Surrogate-model predictions

| Compound | Symmetry | Case | Method | Result |
|---|---|---|---|---|
| rutile GeO2 | - | S atom at an interstitial site in the 0 charge state | ML-r2SCAN | migration energy 0.82 eV |
| SiC | F-43m | Lu on the C site paired with a C vacancy with charge +3, 3C | estimated HSE06 | migration enthalpy 6.06 eV |
| litharge-type SnO | - | C(O) diffusing via V(O) carrying total charge -2 | ML-r2SCAN | diffusion barrier 2.04 eV |
| bixbyite In2O3 | - | W_i^+4 | ML-estimated r2SCAN | migration energy 1.78 eV |
| Sc2O3 | - | interstitial C in the 0 charge state, bixbyite | surrogate r2SCAN | diffusion barrier 1.98 eV |
| ZrO2 | P21/c | Pt atom at an interstitial site carrying total charge +4, monoclinic | surrogate r2SCAN | kinetic barrier to long-range diffusion 3.5 eV |
| zinc-blende CdTe | - | mobile interstitial Re [+3] | estimated r2SCAN | kinetic barrier to long-range diffusion 1.15 eV |
| C | Fd-3m | migration of interstitial Zn, diamond-cubic, charge +1 | ML-predicted r2SCAN | long-range migration barrier 0.9 eV |
| zinc-blende ZnSe | - | +2 state of interstitially diffusing Mn | estimated r2SCAN | energy barrier for diffusion (excluding formation) 0.57 eV |
| ZnO | P63mc | Pd(i) [+2], wurtzite | ML-predicted r2SCAN | migration barrier 1.12 eV |